| Crystal | Space group | Case | Functional | Change in total cell magnetization due to one vacancy [μB] |
|---|---|---|---|---|
| Hf4TiSb2C4N4 | No. 3 | neutral missing carbon atom (VC) | ML-DFT-r2SCAN | 0.003 |
| LuAl(BO3)2 | No. 148 | neutral missing oxygen atom (VO) | ML-DFT-r2SCAN | 0.001 |
| MgIrInO4 | No. 91 | neutral missing oxygen atom (VO) | ML-DFT-r2SCAN | 0.002 |
| ScInN2 | Pm | neutral N vacancy | ML-DFT-r2SCAN | 0.458 |
| Y2GaTe | No. 194 | neutral missing gallium atom (VGa) | ML-DFT-r2SCAN | 0.001 |
| Sr2Mg2Cd | No. 166 | neutral missing strontium atom (VSr) | ML-DFT-r2SCAN | 0.003 |
| PbZrSe4 | No. 88 | neutral missing selenium atom (VSe) | ML-DFT-r2SCAN | -0.002 |
| Ni5HfO4(AlO3)2 | Pnma | neutral O vacancy | ML-r2SCAN+U | -0.004 |
| Cd2Fe2O5 | No. 2 | neutral missing oxygen atom (VO) | ML-DFT-r2SCAN | -0.005 |
| BiAsO4 | No. 15 | neutral missing bismuth atom (VBi) | ML-DFT-r2SCAN | 0.957 |
| ThZr4C5 | No. 166 | neutral missing carbon atom (VC) | ML-DFT-r2SCAN | 0.005 |
| Ba5Sb2Te2 | No. 64 | neutral missing barium atom (VBa) | ML-DFT-r2SCAN | 0.005 |
| FrNaTe | No. 129 | neutral missing tellurium atom (VTe) | ML-r2SCAN+rVV10 | 0.003 |
| CaTi4AlN7 | No. 1 | neutral missing nitrogen atom (VN) | ML-DFT-r2SCAN | 0.020 |
| CoTa8Se8 | No. 62 | neutral missing selenium atom (VSe) | ML-DFT-r2SCAN | 0.006 |
| GdMgAl2 | No. 63 | neutral missing magnesium atom (VMg) | ML-DFT-PBEsol | 0.019 |